Machine-learning estimates, not calculations

| Formula | Method | Remark | Result |
|---|---|---|---|
| Ag(111)/LiYF4(101) | ML-estimated r²SCAN+rVV10 | this method failed a lab check: a work of adhesion's change between two substrates | interfacial cleavage energy 0.4 J m-2 |
| hexagonal GaN(11-20)/1:2 ordered perovskite Ba3MgNb2O9(0001) interface | ML-estimated r²SCAN+rVV10 | - | work of separation (WoS) 1.3 J m-2 |
| orthorhombic V6Si5(011)/orthorhombic Ti3B4(001) interface | ML-estimated r²SCAN+rVV10 | - | work of separation (WoS) 3.6 J m-2 |
| hexagonal Zr(10-11)/hexagonal MnAs(10-11) interface | ML-estimated r²SCAN+rVV10 | - | work of separation (WoS) 3.5 J m-2 |
| Pnma Mg2SiO4(101) on R-3 CaSnO3(01-12) | ML-estimated r²SCAN+rVV10 | - | work of separation (WoS) 2.3 J m-2 |
| hexagonal WC(11-20)/tetragonal Ga2AsP(112) [zincblende (110)] interface | ML-estimated r²SCAN+rVV10 | this method failed a lab check: work of separation | work of separation (WoS) 2.2 J m-2 |
| trigonal Ti3O(0001)/zinc-blende ZnTe(111)B interface | ML-estimated r²SCAN+rVV10 | this method failed a lab check: work of separation | work of separation (WoS) 2.4 J m-2 |
| CsCl-type SmRh(111)/monoclinic In2Ge2O7(010) interface | ML-estimated r²SCAN+rVV10 | this method failed a lab check: work of separation | work of separation (WoS) 3.2 J m-2 |
| orthorhombic CoAsS(100)/rock-salt NaH(100) interface | ML-estimated r²SCAN+rVV10 | - | work of separation (WoS) 0.4 J m-2 |
| rock-salt GdSb(100)/tetragonal BaAl2Te4(100) interface | ML-estimated r²SCAN+rVV10 | this method failed a lab check: work of separation | work of separation (WoS) 0.4 J m-2 |
| hexagonal Nb3Te4(10-10)/rhombohedral GeTe(11-20) interface | ML-estimated r²SCAN+rVV10 | this method failed a lab check: work of separation | work of separation (WoS) 1 J m-2 |
| CuPd(110)/Ta-terminated Ta2AlC(0001) | ML-estimated r²SCAN+rVV10 | this method has passed no lab check, and failed one on pairs that react | interfacial cleavage energy 4.8 J m-2 |
| P63/mmc Tl(0001) on Pnnm Zr2Se(010) | ML-estimated r²SCAN+rVV10 | - | work of separation (WoS) 1.7 J m-2 |
| Fd-3m LaRh2(100) on I-42m Cu2CdSiTe4(001) | ML-estimated r²SCAN+rVV10 | this method failed a lab check: work of separation | work of separation (WoS) 1.7 J m-2 |
| orthorhombic PtSi(011)/monoclinic TaSb2(20-1) interface | ML-estimated r²SCAN+rVV10 | - | work of separation (WoS) 1.6 J m-2 |
| cubic Sc3InN(110)/L21 Co2FeAl(110) interface | ML-estimated r²SCAN+rVV10 | - | work of separation (WoS) 2.5 J m-2 |